# Predictions of a model fitted to DFT for possibly hypothetical materials (not simulated directly)

According to an ML model of a dielectric-dependent hybrid+SOC, SrZr0.25Sn0.75O3/CaHfO3 on La0.5Bi0.5ScO3(001) (remark: this method failed a lab check) has a hole barrier from the first layer into the second of -0.25 eV.
At the ML model of a dielectric-dependent hybrid+SOC level, BaHf0.75Ti0.25O3/Na0.5Ag0.5SbO3 on SrTiO3(001) (remark: this method failed a lab check) shows a hole barrier from the first layer into the second of -0.75 eV.
According to an ML model of a dielectric-dependent hybrid+SOC, the strontium hafnate/strontium stannate heterojunction, (001) orientation, at the in-plane lattice constant of KTaO3 (remark: this method failed a lab check) has a hole barrier from the first layer into the second of 0.25 eV.
According to an ML model of a dielectric-dependent hybrid+SOC, β-AlIn0.5Ga0.5O3/β-Al0.25In0.5Ga1.25O3 on β-In0.25Ga1.75O3(−201) (remark: this method failed a lab check) has a hole barrier from the first layer into the second of -0.17 eV.